| compound | space group | system | theory | remark | result |
|---|---|---|---|---|---|
| strontium platinum hafnium oxide (Sr₂PtHfO₆) | I4/m | - | ML-DFT (r2SCAN) | - | hole effective mass mh* 2.4 m_e |
| Pt₃Sn (111) bonded to NaF (110) | - | - | ML-r²SCAN+rVV10 with HSE06 band edges | - | Schottky barrier to the conduction band 3.9 eV |
| Cd₂Al₄SnGeAs₈ | P-42m | - | ML-r²SCAN+rVV10 | - | hole effective mass mh* 0.4 m_e |
| thallium hafnium tin sulfide (Tl₂Hf₂SnS₆) | C2/m | - | ML-r²SCAN+rVV10 | - | hole effective mass mh* 0.6 m_e |
| S-As-Ge glass (16 at.% As and 8 at.% Ge, balance S) | - | - | an ML model of a learned potential | - | density (d) 2.5 g/cm^3 |
| Ge₀.₉₆₈₇₅Sn₀.₀₃₁₂₅/Al₀.₆₈₇₅Ga₀.₃₁₂₅As₀.₆₈₇₅P₀.₃₁₂₅, strained to Al₀.₉₃₇₅In₀.₀₆₂₅As (001) | - | - | ML-HSE06+SOC | this method failed a lab check | VBO (first layer − the second layer) 1.1 eV |
| FeSc–Al₂O₃ interface | - | - | ML-DFT (r2SCAN) | a learned potential made the glass; this method failed a lab check | effective metal work function 3.4 eV |
| strontium iron tantalum oxide (Sr₂FeTaO₆) | Fm-3m | (1 1 0)-oriented surface | ML-RPBE | - | adsorption energy of atomic hydrogen at the GGA-RPBE level -0.5 eV |
| intermetallic Zn₂Ru₃RhSn₂ | Pn-3m | - | ML-DFT (r2SCAN) | - | rigidity modulus 95 GPa |
| cerium iron carbide (Ce₂Fe₁₇C₃) | R-3m | - | ML-DFT (r2SCAN) | - | r2SCAN plasma frequency 1.9 eV |
| In₀.₇₅Ga₀.₂₅As₀.₈₇₅Sb₀.₁₂₅/Hg₀.₃₁₂₅Mg₀.₆₈₇₅S, strained to InAs₀.₆₈₇₅P₀.₃₁₂₅ (001) | - | - | ML-HSE06+SOC | this method failed a lab check | VBO (first layer − the second layer) 1.4 eV |
| TiSiO₄ | Pnma | Ti vacancy (v_Ti) diffusion, ion charge: 2, path: the easiest | ML-r²SCAN on a learned potential's paths | - | activation energy for migration 2.1 eV |
| Ca₃GeTe₄ | P4/n | - | ML-DFT (r2SCAN) | - | electron effective mass 0.3 m_e |
| MgS0.9375Se0.0625/Al0.4375Ga0.5625As0.75Sb0.25 on GaAs(001) | - | - | ML-HSE06+SOC | this method failed a lab check | VBO (first layer − the second layer) -2.5 eV |
| gallium aluminum phosphide (GaAl₄P₅) | I-4 | (1 2 0)-oriented surface | ML-DFT (r2SCAN) | - | surface energy per unit area 1.1 J/m^2 |
| silicon yttrium aluminum oxide glass (Y/(Si+Y+Al) = 0.25, Al/(Si+Y+Al) = 0.21) | - | - | ML-DFT (r2SCAN) | a learned potential made the glass | formation energy -3.2 eV atom⁻¹ |
| Al₂CoAg₂HgSe₆ | R3m | - | ML-G0W0 with spin-orbit coupling | - | estimated band gap 1.1 eV |
| Ti4Rh4SnZr3 | P-43m | neutral Zr vacancy, Zr-rich | ML-DFT (r2SCAN) | - | E_form 2.2 eV |
| strontium hafnium oxide (SrHfO₃) | I4/mcm | Hf_Sr–Sr_Hf double antisite, charge: 0 | ML-DFT (r2SCAN) | - | defect formation energy E_form of a closely spaced antisite pair 4.7 eV |
| thallium rubidium copper oxide (TlRbCuO₃) | C2/c | - | ML-DFT (r2SCAN) | - | estimated band gap 0.6 eV |
| intermetallic Nb₁₅Al₁₂Zn₁₃Ru | P6₃/mmc | - | ML-DFT (r2SCAN) | - | intraband plasma frequency 1.9 eV |
| hafnium bismuth carbide (Hf₃Bi₂C₄) | P-3m1 | - | ML-r²SCAN+rVV10 | - | rigidity modulus 51 GPa |
| monolayer MoTe2 on MoSi2(110) | - | - | ML-r²SCAN+rVV10 | - | ideal work of separation (unrelaxed) 0.9 J/m^2 |
| intermetallic Ba₂Pd₃Sn₄Bi | P-4m2 | - | ML-DFT (r2SCAN) | - | intraband plasma frequency 3.7 eV |
| GdMoO4Br | P-1 | - | ML-hybrid DFT (HSE06) | - | clamped-ion dielectric permittivity ε(∞) 3.6 |
| TiRu on AlGaAs₂ (001) | - | - | ML-DFT (r2SCAN) | - | interfacial energy 1.2 J/m^2 |
| film of orthorhombic BaTiO₃ (100) on Ag₂SO₄ (011) | - | - | ML-r²SCAN+rVV10 | this method failed a lab check | W_sep 1.1 J/m^2 |
| PbI₂ monolayer/NiSi₂ (110) | - | - | ML-r²SCAN+rVV10 with HSE06 band edges | this method failed a lab check | Schottky barrier to the conduction band 0.3 eV |
| amorphous As41Ge23Si31Se5 | - | - | ML-r²SCAN+rVV10 | a learned potential made the glass | mass per unit volume 4.3 g/cm^3 |
| CsCd₂As₂Cl₅ | Pnna | - | ML-DFT (r2SCAN) | - | bulk modulus K 16 GPa |
| intermetallic Cu₃AuSn(5 2 0) slab | P2₁3 | - | ML-DFT (r2SCAN) | - | surface energy per unit area 1.0 J/m^2 |
| strontium lead titanium oxide (Sr₂PbTiO₆) | P2₁/c | - | ML-DFT (r2SCAN) | - | electronic part of the relative permittivity at the r²SCAN level 5.3 |